This thesis concerns the Rb-Sc-In compound RbSc₁₅In₁₂, which has an ML-estimated elastic modulus of 110 GPa.
Importantly, the ML-estimated Young's modulus of hafnium tantalum oxide (Hf₀.₄₃Ta₀.₅₇O) is 268 GPa.
The ML-estimated tensile modulus of Ta0.33Ti0.67B2, for what it's worth, is 619 GPa.
Near room temperature, the ML-estimated Young modulus of ZrB₁.₄₇₇₅Al₀.₄₉₂₅ is 300 GPa.